WV5C3 [C2/m], (51-1) surface; ML-r2SCAN+rVV10; work function 4.20 eV
C6H8AgN3O2 [P21]; ML-DFT-r2SCAN (remark: without LO-TO splitting); highest zone-center phonon frequency 3391 cm⁻¹
SnAg2GeS4 [Pmn21], N(S) defect; ML-DD-RSH-CAM (remark: further charges may be stable); transition level above valence band (+1/0) 0.24 eV
copper aluminum sulfide (CuAl5S8) [P1]; ML-r2SCAN+U; mean electron effective mass 0.46 electron masses
25.7Al2O3·44.1BaO·21.3La2O3·8.8SiO2 glass; ML-r2SCAN+rVV10 (remark: a learned potential made the glass); formation energy -3.36 eV/atom
IrPd3Si2 [Pmn21], (010) surface; ML-DFT-r2SCAN; work function 4.73 eV
amorphous Ge48In28Se24; ML-r2SCAN with HSE06's shift (remark: a learned potential made the glass; this method failed a lab check); predicted Tauc gap 0.33 eV
TaRh3/BAs(110) Schottky junction; ML-DFT-r2SCAN; interface energy 1.25 J/m²
Mn2IrAl intermetallic [Pm], (001) face; ML-DFT-r2SCAN; work function 4.28 eV
gallium aluminum fluoride (GaAlF6) [Imma]; ML-DFT-r2SCAN (remark: without LO-TO splitting); highest zone-center phonon frequency 717 cm⁻¹
Cu7CoSi8 [P-1], neutral Co vacancy, Co-rich; ML-DFT-r2SCAN; formation energy 2.04 eV
Sr3Se2S [P-3m1]; ML-r2SCAN+rVV10; hole mass 0.85 m_e